{"compound": "Ra2Hf7O16", "space_group": "R-3", "system": "neutral oxygen vacancy defect (Vac_{O}), under oxygen-rich conditions", "method": "ML-r2SCAN", "defect formation enthalpy ΔH_f [eV]": 6.39}